Values estimated by a neural network for possibly hypothetical materials (not first-principles results)

MoZnO4 (space group Pbcn, #60), temp. 300 K
functional: ML-r2SCAN
lattice thermal conductivity κ_pure of isotopically pure material: 2.67 W/m·K

Cu3Ac3As4 (space group I-43d, #220)
functional: ML-r2SCAN
mean κ_lat at 300 K with no phonon–isotope scattering (r2SCAN phonon BTE): 1.65 W/m·K

C10H18N4O6 (space group P2_12_12_1, #19), temperature: 300
functional: ML-r2SCAN
mean κ_lat at 300 K with no phonon–isotope scattering (r2SCAN phonon BTE): 1.36 W/m·K

InGeO3 (space group P-31m, #162)
functional: ML-r2SCAN
mean κ_lat at 300 K with no phonon–isotope scattering (r2SCAN phonon BTE): 20.5 W/m·K